Estimates, from a fitted model

Table. ML-estimated energy gap [electron volts].
RbEr(SO₃)₂: 5.71
chalcopyrite MgGeAs₂: 1.50
ZnNa₂GeS₄ [I-42m]: 3.35
Cu0.42Bi2Se2.9S0.1: 0.63
Br₄Cd₃O₂Zn: 3.15
K₀.₆Na₁.₄Ge₂S₅: 2.99
NiC₁.₉S₂N₂O₀.₁: 2.40
CsSbSe3 [P21/c]: 1.64
Cs2NaNb2Ag7S10: 2.24
CaMg₁.₄₈Zn₀.₅₂N₂: 2.83
Cd0.98Zn0.02Te: 1.51
MgBi2I2O11: 3.04
Al₀.₁C₄.₉N₅O: 3.74
Cd0.95Mn0.05O: 2.45
K₀.₉₄Li₀.₀₆H₃Se₂O₆: 4.86
Zn0.95Mg0.05H2: 4.57
LuOAsSe₂ [P4/nmm]: 1.12
Y₃NiGa₀.₆In₀.₄S₇: 1.68
La₃InSi₀.₃₅Ge₀.₁₅S₇: 2.62
Ba₃MgTaSbO₉: 4.18
Sb2S0.58Se2.42: 1.19
Ba2SmGaS5: 3.00
NaDyTm₂S₅: 2.55
ZrCd₃S₂Cl₆ [P2₁/c]: 3.30